# Estimates from a network trained on simulations

F₆FeHg₂ (P2₁/c) by ML-r2SCAN+U → predicted derivative of the smallest direct gap with respect to ln V 0.10 eV
CaO₅TeZn (C2/c) by ML-DFT-r2SCAN → predicted derivative of the smallest direct gap with respect to ln V -6.13 eV
Mg2Si2SbP3 (C2) by ML-DFT-r2SCAN → predicted derivative of the smallest direct gap with respect to ln V 2.38 eV
Na₂O₂S (C2/m) by ML-r2SCAN+rVV10 → predicted derivative of the smallest direct gap with respect to ln V -0.64 eV
AgClITl (P3m1) by ML-r2SCAN+rVV10 → predicted derivative of the smallest direct gap with respect to ln V 0.90 eV
InPTe4 (P-42c) by ML-r2SCAN+rVV10 → predicted derivative of the smallest direct gap with respect to ln V 4.21 eV
EuO₇Rb₂V₂ (P4₂/mnm) by ML-r2SCAN+U → predicted derivative of the smallest direct gap with respect to ln V 0.39 eV
AlF₄Tl (C2/c) by ML-DFT-r2SCAN → predicted derivative of the smallest direct gap with respect to ln V 0.30 eV